Estimates, from a fitted model

Columns: ML-estimated melting point [kelvin]; ML-estimated formation enthalpy per atom [eV/atom]; ML-estimated volume per atom [Å³]
BeB₂: 2156 -0.18 7.4
CuDy(PSe3)2: 1073 -0.69 24
Rb₁.₇Cs₀.₃TeBr₆: 951 -1.17 35
In₃Hg₂I₁₃: 525 -0.50 42
Eu₉Ir₂: 1069 -0.30 37
Ce₃H₂O₇: 1632 -3.03 12.5
In₂Co₃Se₂: 1150 -0.28 17.0
Ba₃HgI₅Cl₃: 868 -1.94 37
Rb₃PrI₆: 882 -1.69 48
Cd₈Ir₄B: 1253 -0.09 18.1
Al0.97As0.03: 909 -0.08 16.9
NaCdCl3: 697 -1.65 24
AuHO₂: 703 -0.41 11.2
Nb₂ZrO₇: 1896 -3.10 13.2
Dy26Ni8In9: 1229 -0.48 25
FeI₃: 619 -0.30 36
Ba₂Mg(YO₃)₂: 2072 -3.44 15.3
AsBi: 716 -0.04 28
Cu₂Au: 1236 -0.07 13.6
Ce₄HgIO₇: 2021 -3.16 17.7
Lu₂₆Sn₉Ru₈: 1617 -0.67 24
Hf₃Sn: 2100 -0.39 22
SrHoCuS₃: 1586 -1.92 22
Na9AlTe6: 1051 -1.02 31